Machine-learning estimates for known or invented materials (not calculations):

[ML-r2SCAN with HSE06 band edges] VPd2 on In2AsP(001) (remark: this method failed a lab check): E_c − E_F at the interface = 0.03 eV
[ML-r2SCAN with HSE06 band edges] AlN(101̄0) covered by TaCr₂ (remark: this method failed a lab check): E_c − E_F at the interface = 2.52 eV
[ML-r2SCAN with HSE06 band edges] diamond(111) covered by Cr₃Si (remark: this method failed a lab check): E_c − E_F at the interface = 4.02 eV
[ML-r2SCAN with HSE06 band edges] InAlAs₂(001) covered by WRh₃ (remark: this method failed a lab check): E_c − E_F at the interface = 0.68 eV
[ML-r2SCAN with HSE06 band edges] GaAs(100) covered by MgGa₂ (remark: this method failed a lab check): E_c − E_F at the interface = 0.51 eV
[ML-r2SCAN with HSE06 band edges] AlGaN₂(101̄0) covered by VPt₃ (remark: this method failed a lab check): E_c − E_F at the interface = 1.85 eV
[ML-r2SCAN with HSE06 band edges] α-Ga₂O₃(0001) covered by MgGa₂ (remark: this method failed a lab check): E_c − E_F at the interface = 0.13 eV
[ML-r2SCAN with HSE06 band edges] PtPb4 on Si(110) (remark: this method failed a lab check): E_c − E_F at the interface = 0.67 eV
[ML-r2SCAN with HSE06 band edges] CdTe(001) covered by Y₃Ge₅ (remark: this method failed a lab check): E_c − E_F at the interface = 0.13 eV
[ML-r2SCAN with HSE06 band edges] diamond(110) covered by CaIn₃ (remark: this method failed a lab check): E_c − E_F at the interface = 4.04 eV
[ML-r2SCAN with HSE06 band edges] Y5Sn3 on AlAs(001) (remark: this method failed a lab check): E_c − E_F at the interface = 0.46 eV
[ML-r2SCAN with HSE06 band edges] Si(100) covered by AuPb₂, with Ga segregation (remark: this method failed a lab check): E_c − E_F at the interface = 0.68 eV
[ML-r2SCAN with HSE06 band edges] α-Ga₂O₃(0001) covered by GdSi (remark: this method failed a lab check; 4f levels left out): E_c − E_F at the interface = 0.03 eV
[ML-r2SCAN with HSE06 band edges] O-terminated diamond(110) covered by Pd (remark: this method failed a lab check): E_c − E_F at the interface = 2.96 eV
[ML-r2SCAN with HSE06 band edges] VP on ZnO(10-10) (remark: this method failed a lab check): E_c − E_F at the interface = -0.05 eV
[ML-r2SCAN with HSE06 band edges] InGaP₂(001) covered by ScPd₂Ga (remark: this method failed a lab check): E_c − E_F at the interface = 0.67 eV
[ML-r2SCAN with HSE06 band edges] diamond(100) covered by MoSi₂ (remark: this method failed a lab check): E_c − E_F at the interface = 4.48 eV
[ML-r2SCAN with HSE06 band edges] GaN(101̄0) covered by ScAs (remark: this method failed a lab check): E_c − E_F at the interface = 1.00 eV
[ML-r2SCAN with HSE06 band edges] GaP(110) covered by NbAl₃ (remark: this method failed a lab check): E_c − E_F at the interface = 1.08 eV
[ML-r2SCAN with HSE06 band edges] H-terminated diamond(111) covered by Pb (remark: this method failed a lab check): E_c − E_F at the interface = 4.85 eV
[ML-r2SCAN with HSE06 band edges] GaP(110) covered by ZrW₂ (remark: this method failed a lab check): E_c − E_F at the interface = 1.04 eV
[ML-r2SCAN with HSE06 band edges] 4H-SiC(0001̄) covered by Pt₃Sn (remark: this method failed a lab check): E_c − E_F at the interface = 0.96 eV
[ML-r2SCAN with HSE06 band edges] BP(110) covered by ZrPd₃ (remark: this method failed a lab check): E_c − E_F at the interface = 1.28 eV
[ML-r2SCAN with HSE06 band edges] InGaP₂(001) covered by LaS (remark: this method failed a lab check): E_c − E_F at the interface = 0.87 eV